Machine-learning estimates, not calculations

| Crystal | Theory | Remark | Result |
|---|---|---|---|
| Pt2Te3(0001)/ThTe(111) interface | ML-r²SCAN+rVV10 | - | ideal work of separation (W_sep) 1.84 J m-2 |
| Hf(0001)/V3Ge(111) interface | ML-r²SCAN+rVV10 | - | ideal work of separation (W_sep) 4.2 J m-2 |
| TmTl(100)/Hf5Te4(110) interface | ML-r²SCAN+rVV10 | - | ideal work of separation (W_sep) 1.76 J m-2 |
| CuAu(101) on top of TaN-terminated tungsten carbide-type TaN(10−11) | ML-r²SCAN+rVV10 | this method has passed no lab check, and failed one on pairs that react | separation work 2.4 J m-2 |